A fitted model's guesses for possibly hypothetical materials:

Calculations on a neutral O vacancy in HgWO4 (C2/c) (O-rich) with ML-r2SCAN+U yield a defect formation energy of 3.18 eV. Calculations on the neutral O vacancy (V_O) in Sr5La2In3Ga5O20 (Ibam, orthorhombic) (oxygen-rich environment) with ML-r2SCAN yield a defect formation energy of 4.19 eV. With ML-r2SCAN, we obtain for the neutral P vacancy (V_P) in BaIn7Ni5BiP3 (Pc, monoclinic) (phosphorus-rich environment) a defect formation energy of 1.99 eV. Calculations on the neutral N vacancy (V_N) in Ca5Gd4Mn2N9 (Pmn2_1, orthorhombic) (nitrogen-rich environment) with ML-r2SCAN+rVV10 yield a defect formation energy of 2.36 eV. Calculations on the neutral Y vacancy (V_Y) in Y2O3 (Pnma, orthorhombic) (yttrium-rich environment) with ML-r2SCAN yield a defect formation energy of 12.25 eV. With ML-r2SCAN, we obtain for the neutral N vacancy (V_N) in C4H4N6S2 (C2/c, monoclinic) (nitrogen-rich environment) a defect formation energy of 1.15 eV. Calculations on a neutral Sn vacancy in ZnSnAsP (Cc) (Sn-rich) with ML-r2SCAN yield a defect formation energy of 2.31 eV. With ML-r2SCAN, we obtain for the neutral Ga vacancy (V_Ga) in Ga2Ag13 (P-1, triclinic) (gallium-rich environment) a defect formation energy of 0.72 eV. With ML-r2SCANh, we obtain for a neutral O vacancy in LuYMgSnO6 (R3) (O-rich) a defect formation energy of 5.10 eV. With ML-r2SCAN+rVV10, we obtain for the neutral Te vacancy (V_Te) in Ge5Te6 (R-3m, rhombohedral) (tellurium-rich environment) a defect formation energy of 0.86 eV. Calculations on the neutral O vacancy (V_O) in Sr6Ti13Ir2O30 (P-6m2, hexagonal) (oxygen-rich environment) with ML-r2SCAN yield a defect formation energy of 4.84 eV. Calculations on a neutral Cu vacancy in Cu2CoTe4 (P-42c) (Cu-rich) with ML-r2SCAN+rVV10 yield a defect formation energy of 0.61 eV. With ML-r2SCAN, we obtain for the neutral Ni vacancy (V_Ni) in La5Ni2Ga3 (Cmcm, orthorhombic) (nickel-rich environment) a defect formation energy of 1.00 eV. Calculations on the neutral Te vacancy (V_Te) in Sb4AsTe7 (P-3m1, trigonal) (tellurium-rich environment) with ML-r2SCAN+rVV10 yield a defect formation energy of 0.82 eV. With ML-r2SCAN+rVV10, we obtain for the neutral P vacancy (V_P) in ZrP2Se7 (Fddd, orthorhombic) (phosphorus-rich environment) a defect formation energy of 1.95 eV. Calculations on the neutral Te vacancy (V_Te) in Hf7Al2Te9Se5 (Cmme, orthorhombic) (tellurium-rich environment) with ML-r2SCAN yield a defect formation energy of 3.00 eV. Calculations on the neutral Zn vacancy (V_Zn) in NiCu3Zn2 (Pmmm, orthorhombic) (zinc-rich environment) with ML-r2SCAN yield a defect formation energy of 1.38 eV. Calculations on the neutral Ir vacancy (V_Ir) in TiTaRhIr (I-4m2, tetragonal) (iridium-rich environment) with ML-r2SCAN yield a defect formation energy of 3.15 eV. Calculations on the neutral Ti vacancy (V_Ti) in Ti4Nb2In (C2/m, monoclinic) (titanium-rich environment) with ML-r2SCAN yield a defect formation energy of 1.98 eV. With ML-r2SCAN, we obtain for the neutral Sb vacancy (V_Sb) in CaNi2Sb2 (I4/mmm, tetragonal) (antimony-rich environment) a defect formation energy of 1.79 eV. With ML-r2SCAN, we obtain for the neutral Ru vacancy (V_Ru) in Zr2Ru2In (P4/mbm, tetragonal) (ruthenium-rich environment) a defect formation energy of 0.98 eV. Calculations on a neutral Se vacancy in Sr2ScBiSe5 (R-3) (Se-rich) with ML-r2SCAN+rVV10 yield a defect formation energy of 2.74 eV. Calculations on a neutral Cd vacancy in Hf5Cd3N (P63/mcm) (Cd-rich) with ML-r2SCAN yield a defect formation energy of 2.07 eV. Calculations on the neutral Zn vacancy (V_Zn) in Sr2LaZn4Si4 (Immm, orthorhombic) (zinc-rich environment) with ML-r2SCAN yield a defect formation energy of 0.98 eV. With ML-r2SCAN, we obtain for the neutral Au vacancy (V_Au) in Au3AlN4 (Cm, monoclinic) (gold-rich environment) a defect formation energy of 1.00 eV. With ML-r2SCAN+rVV10, we obtain for a neutral Y vacancy in YAgBa2 (P4/nmm) (Y-rich) a defect formation energy of 1.25 eV. Calculations on the neutral N vacancy (V_N) in B4AlN5 (Cm, monoclinic) (nitrogen-rich environment) with ML-r2SCAN yield a defect formation energy of 5.92 eV. With ML-r2SCAN, we obtain for the neutral O vacancy (V_O) in Fe2O (I4/mcm, tetragonal) (oxygen-rich environment) a defect formation energy of 3.02 eV. With ML-r2SCAN+rVV10, we obtain for the neutral Ag vacancy (V_Ag) in K4AgCl6 (Cc, monoclinic) (silver-rich environment) a defect formation energy of 2.07 eV. Calculations on the neutral Ir vacancy (V_Ir) in Co2PdIrAl4 (R-3m, rhombohedral) (iridium-rich environment) with ML-r2SCAN yield a defect formation energy of 2.76 eV. Calculations on the neutral O vacancy (V_O) in NiTa2O6 (P2_1/c, monoclinic) (oxygen-rich environment) with ML-r2SCAN yield a defect formation energy of 5.78 eV. With ML-r2SCAN, we obtain for the neutral Mg vacancy (V_Mg) in BiMg2S2(PS4) (Cmcm, orthorhombic) (magnesium-rich environment) a defect formation energy of 5.39 eV.